Machine-learning estimates (not first-principles results):

As1 Li6 Nb3 O13 (P1)
functional: ML-r2SCAN + SOC
conduction spin splitting: 0.3 meV

C2H6Br3BiTe (Pnma)
functional: ML-r2SCAN + SOC
conduction spin splitting: 0.0 meV

Ca4PdO6 (R-3c)
functional: ML-r2SCAN + SOC
conduction spin splitting: 0.0 meV

Cd1 Cs2 P2 Sr1 (Ibam)
functional: ML-r2SCAN + SOC
conduction spin splitting: 0.0 meV

Ba1 O12 Rh2 Te4 (P2/c)
functional: ML-r2SCAN + SOC
conduction spin splitting: 0.0 meV

Ge3 I8 Li2 (C2/m)
functional: ML-r2SCAN + SOC
conduction spin splitting: 0.0 meV

C12H8Ca2O6 (P21/c)
functional: ML-r2SCAN + SOC
conduction spin splitting: 0.0 meV

ordered K0.5Rb1.5SnS4 (P321)
functional: ML-r2SCAN + SOC
conduction spin splitting: 0.0 meV

Ca3(GaO3)2 (C2/m)
functional: ML-r2SCAN + SOC
conduction spin splitting: 0.0 meV

Ag2 Se3 Si1 Te1 Zn1 (Cm)
functional: ML-r2SCAN + SOC
conduction spin splitting: 0.1 meV

Bi9 La2 O24 Y5 (C2/c)
functional: ML-r2SCAN + SOC
conduction spin splitting: 0.0 meV

As1 Ge6 O42 Sb2 Sm9 Zn9 (P321)
functional: ML-r2SCAN + SOC
conduction spin splitting: 0.0 meV